Estimated by a model fitted to DFT

In(101) on NbSi2(11−21) (C40 structure) | ML-estimated r2SCAN+rVV10 (remark: this method has passed no lab check, and failed one on pairs that react) | interfacial work of separation: 1.88 J m⁻²
film of Rh2P(110) on Re(10-11) | ML-estimated r2SCAN+rVV10 | interfacial work of separation: 4.64 J m⁻²
film of ThIr5(0001) on BeO(0001)A | ML-estimated r2SCAN+rVV10 (remark: this method failed a lab check: work of separation) | interfacial work of separation: 1.93 J m⁻²
Pm-3n V3Si(111) on Pm-3m ScAl3(111) | ML-estimated r2SCAN+rVV10 | interfacial work of separation: 3.23 J m⁻²
film of Re(10-10) on Ti2GaN(0001) | ML-estimated r2SCAN+rVV10 | interfacial work of separation: 5.32 J m⁻²
film of WC(10-10) on Rb2HgO2(001) | ML-estimated r2SCAN+rVV10 (remark: this method failed a lab check: work of separation) | interfacial work of separation: 0.42 J m⁻²
Fm-3m Au(100) on R-3m PtCoO2(01-12) | ML-estimated r2SCAN+rVV10 | interfacial work of separation: 1.77 J m⁻²
film of BaSnF6(01-12) on Zr3GeO8(001) | ML-estimated r2SCAN+rVV10 | interfacial work of separation: 1.13 J m⁻²
film of ZrMo2(110) on Ti2GaC(0001) | ML-estimated r2SCAN+rVV10 | interfacial work of separation: 3.93 J m⁻²
P63/mmc La(0001) on C2/m Sc2Si2O7(110) | ML-estimated r2SCAN+rVV10 (remark: this method failed a lab check: work of separation) | interfacial work of separation: 1.21 J m⁻²
film of TbZn(100) on Zr(0001) | ML-estimated r2SCAN+rVV10 | interfacial work of separation: 3.05 J m⁻²
Cd(0001) on Si-ended RuSi(111) (caesium chloride structure) | ML-estimated r2SCAN+rVV10 (remark: this method has passed no lab check, and failed one on pairs that react) | interfacial work of separation: 1.41 J m⁻²
film of SrRuO3(100) on KMgH3(110) | ML-estimated r2SCAN+rVV10 (remark: this method failed a lab check: work of separation) | interfacial work of separation: 2.9 J m⁻²
film of LaPd3(100) on ZrGe2(001) | ML-estimated r2SCAN+rVV10 | interfacial work of separation: 3.09 J m⁻²
AgMg(110)/Na2O(111) stack | ML-estimated r2SCAN+rVV10 (remark: this method failed a lab check: a work of adhesion's change between two substrates) | interfacial work of separation: 0.66 J m⁻²
film of NbSi2(0001) on BeO2H2(101) | ML-estimated r2SCAN+rVV10 (remark: this method failed a lab check: work of separation) | interfacial work of separation: 0.84 J m⁻²
I4/mmm MoSi2(001) on P-3m1 MgI2(01-11) | ML-estimated r2SCAN+rVV10 (remark: this method failed a lab check: work of separation) | interfacial work of separation: 0.47 J m⁻²
Pb(001)/Na2O(111) stack | ML-estimated r2SCAN+rVV10 (remark: this method failed a lab check: a work of adhesion's change between two substrates) | interfacial work of separation: 0.4 J m⁻²
film of AlAs(100) on Ba2ZrS4(001) | ML-estimated r2SCAN+rVV10 | interfacial work of separation: 0.91 J m⁻²
Pnma Ir2Si(100) on I-42d CaGeN2(001) | ML-estimated r2SCAN+rVV10 (remark: this method failed a lab check: work of separation) | interfacial work of separation: 3.11 J m⁻²
film of TiTc(100) on RuO2(110) | ML-estimated r2SCAN+rVV10 | interfacial work of separation: 6.08 J m⁻²
CuAu(101) on LaPO4(001) (monazite structure) | ML-estimated r2SCAN+rVV10 (remark: this method failed a lab check: a work of adhesion's change between two substrates) | interfacial work of separation: 0.7 J m⁻²
film of ScGe(010) on Ba3P4(110) | ML-estimated r2SCAN+rVV10 (remark: this method failed a lab check: work of separation) | interfacial work of separation: 0.91 J m⁻²
film of PrMg2(111) on TiC(100) | ML-estimated r2SCAN+rVV10 | interfacial work of separation: 2.12 J m⁻²